# ML estimates for possibly hypothetical materials

* HfH2 on AlGaN2(000-1): ML-r2SCAN with HSE06 band edges (remark: this method failed a lab check) barrier height ΦBn 1.65 eV
* Mo2S3 on 3C-SiC(001): ML-r2SCAN with HSE06 band edges (remark: this method failed a lab check) barrier height ΦBn 0.21 eV
* CuTe/Si (100) interface, with segregated Ge: ML-r2SCAN with HSE06 band edges (remark: this method failed a lab check) barrier height ΦBn 0.36 eV
* Zr3In on CdSe(10-10): ML-r2SCAN with HSE06 band edges (remark: this method failed a lab check) barrier height ΦBn -0.28 eV
* MgRh/InGaP2 (001) interface: ML-r2SCAN with HSE06 band edges (remark: this method failed a lab check) barrier height ΦBn 0.79 eV
* WC/diamond (111) interface: ML-r2SCAN with HSE06 band edges (remark: this method failed a lab check) barrier height ΦBn 4.32 eV
* Zr3Si2/4H-SiC (0001) interface: ML-r2SCAN with HSE06 band edges (remark: this method failed a lab check) barrier height ΦBn 0.97 eV
* Ru2Si/AlN (10-10) interface: ML-r2SCAN with HSE06 band edges (remark: this method failed a lab check) barrier height ΦBn 2.74 eV
* PdSi/AlN (0001) interface: ML-r2SCAN with HSE06 band edges (remark: this method failed a lab check) barrier height ΦBn 2.72 eV
* ScRh/diamond (111) interface: ML-r2SCAN with HSE06 band edges (remark: this method failed a lab check) barrier height ΦBn 4.11 eV
* Au2Ga/GaN (0001) interface: ML-r2SCAN with HSE06 band edges (remark: this method failed a lab check) barrier height ΦBn 1.03 eV
* Ti2Pd3/diamond (100) interface: ML-r2SCAN with HSE06 band edges (remark: this method failed a lab check) barrier height ΦBn 3.93 eV
* MgAu on InAlAs2(110): ML-r2SCAN with HSE06 band edges (remark: this method failed a lab check) barrier height ΦBn 0.60 eV
* TaV2/Si (111) interface: ML-r2SCAN with HSE06 band edges (remark: this method failed a lab check) barrier height ΦBn 0.42 eV
* Zr2Ga/ZnO (000-1) interface: ML-r2SCAN with HSE06 band edges (remark: this method failed a lab check) barrier height ΦBn -0.01 eV
* Zr2Rh/SiGe (100) interface: ML-r2SCAN with HSE06 band edges (remark: this method failed a lab check) barrier height ΦBn 0.48 eV